Machine-learning estimates, not calculations

Compound, Space group, Case, Functional, Remark, Result
bulk 2H-MoS2, -, Ta on Mo's site next to Zr on Mo's site, surrogate HSE06, -, fixed-charge binding energy (q = -3) -0.97 eV
α-Al2O3, -, Lu-on-Al substitution directly beside the Sb_Al substitutional defect, surrogate HSE06, shallow levels aren't counted, transition level for 0/-2 relative to the VBM 6.75 eV
rhombohedral LaAlO3, -, "mobile interstitial Pt, q = 0", ML-estimated HSE06, -, rate-limiting migration barrier 1.48 eV
β-Si3N4, -, complex of C at a Si site and a Sn atom occupying a Si site, estimated HSE06, -, charge-neutral pair binding energy 0.45 eV
anatase TiO2, I41/amd, S on the O sublattice and Ca substituting for Ti side by side, ML-predicted HSE06, -, binding energy of the 0 complex 0.7 eV
wurtzite ZnO, -, "extra, interstitial fluorine atom beside gallium at an oxygen site", ML-estimated HSE06, -, binding energy at E_F = mid-gap 1.85 eV
hexagonal GaN, -, Y on the Ga sublattice immediately neighbouring a vacancy left by a missing Ga atom, ML-predicted HSE06, shallow levels aren't counted, ε(+1/0) measured down from the conduction band edge 2.58 eV
ZrO2, P21/c, "interstitial antimony diffusion, monoclinic, charge +1", surrogate r2SCAN, -, rate-limiting migration barrier 2.36 eV